Crystal  Symmetry  System  Functional  Remark  Result
SrTa2O4  Pbcm  -  ML-r²SCAN  -  static dielectric constant 11.8
Mn  I$\bar{4}$3m  V as a dilute alloying solute  ML-r²SCAN  -  heat of solution from its element -0.43 eV
Y$_3$CoAu  C2/m  -  ML-r²SCAN  -  plasma frequency 1.95 eV
face-centered cubic Ag  -  Si as a dilute alloying solute  ML-r²SCAN  -  heat of solution from its element 0.88 eV
Au(110) (Fm$\bar{3}$m) deposited on NbTe$_2$(20$\bar{1}$) (C2/m)  -  -  ML-r2SCAN+rVV10  this method failed a lab check  work of separation 1.05 J/m²
Sr$_3$MnTi$_2$O$_9$  P4/mmm  Va$_\text{O}$ center  ML-HSE06  further charges may be stable  transition level above valence band (0/-1) 2.29 eV
FrCdAuS$_2$  Cmme  -  ML-r2SCAN+rVV10  -  formation energy -0.86 eV/atom
VIr$_3$/Si(111), with interfacial C  -  -  ML-r²SCAN  -  interface energy 0.15 J/m²